Estimates from a network trained on simulations for possibly hypothetical materials

1. a-HfO₂ with a Cd₃Be overlayer: ML-r²SCAN (remark: a learned potential made the glass; this method failed a lab check) effective work function of the metal on the dielectric 3.63 eV
2. Te₅Ge₂Be (I4/mcm): ML-r²SCAN formation energy -0.07 eV per atom
3. Sn(100) on LaScO3(001) (orthorhombic perovskite structure): ML-r²SCAN+rVV10 with HSE06 band edges barrier height ΦBn 2.28 eV
4. LaGeO₂N (C2/c), Mgᵢ, in the growth that favours it most: ML-r²SCAN with HSE06 band edges (remark: further charges may be stable) formation energy with the Fermi level at midgap 1.86 eV
5. intermetallic Sr₄NiCu₃ (Pmma): ML-r²SCAN bulk modulus B0 28.0 GPa
6. Li₂Fe(HPO₃)₂ (Pnma): ML-r²SCAN+U formation energy -1.96 eV per atom
7. CuPd(110) on ZnF2(110) (rutile structure): ML-r²SCAN+rVV10 with HSE06 band edges barrier height ΦBn 1.66 eV
8. K₂HfS₄ (potassium hafnium sulfide) (Pbca): ML-r²SCAN+rVV10 bulk modulus B0 28.3 GPa
9. GaTaVO₆ (gallium tantalum vanadium oxide) (P4₂nm): ML-r²SCAN+U formation energy -2.67 eV per atom
10. amorphous Ge87Sc13 oxide: ML-r²SCAN (remark: a learned potential made the glass) formation energy per atom (ΔEf) -2.24 eV per atom
11. CsAsTeO6 (Imma), (011) surface: ML-r²SCAN VBM depth below vacuum 4.77 eV
12. amorphous Si₀.₈₈Bi₀.₁₂O₁.₉₄: ML-r²SCAN+rVV10 (remark: a learned potential made the glass) formation energy per atom (E_form) -2.83 eV per atom
13. C₁₂H₇BrN₂O₂S (P1̄), B_C: ML-DD-RSH-CAM (remark: further charges may be stable) (0/-) CTL above the VBM 2.41 eV
14. Cr(OH)Cl₂·H₂O (I4₁): ML-r²SCAN+U, with HSE06's ε∞ static dielectric constant 5.70
15. Sr₂In₂O₅(100) grown on BaZrN₂(001): ML-r²SCAN+rVV10 with HSE06 band edges Ev(Sr₂In₂O₅) - Ev(BaZrN₂) -0.69 eV
16. amorphous Hf₀.₅₄Mg₀.₃₉Al₀.₀₇O₁.₅₇₅: ML-r²SCAN+rVV10 (remark: a learned potential made the glass) density ρ 7.23 g/cm3
17. Na₂Ti₆O₁₃ (sodium titanium oxide) (C2/m): ML-r²SCAN mean κ_lat at 300 K with no phonon–isotope scattering (r2SCAN phonon BTE) 2.09 W m⁻¹ K⁻¹
18. amorphous Zn₀.₅₁Si₀.₂₉Hf₀.₁₄In₀.₀₆O₁.₄₆: ML-r²SCAN (remark: a learned potential made the glass) low-frequency dielectric constant 10.9
19. LuSCl (Pmmn): ML-r²SCAN and r²SCAN+rVV10 high-frequency dielectric constant 4.26
20. LaIn₈Si₂ (lanthanum indium silicide) (C2/m): ML-r²SCAN plasma energy 4.73 eV
21. Sn2Bi15Au3 (Fm-3m), Au and Bi on each other's sites, charge: 0: ML-r²SCAN site-exchange energy for two neighboring atoms 0.73 eV
22. K₃Rb₂Na₂ZnH₆Br₉ (P1̄): ML-r²SCAN+rVV10 me* 0.65 mₑ
23. intermetallic Tb₂Ga₂Pb (P4/mbm), (101)-oriented surface: an ML model of the study of adsorption in HSE06 (starting from r²SCAN's structures) HSE06 adsorption energy of H₂O -0.84 eV
24. Cs₃BiS₄ (cesium bismuth sulfide) (Pnma), (121)-oriented surface: ML-r²SCAN+rVV10 surface energy 0.29 J m-2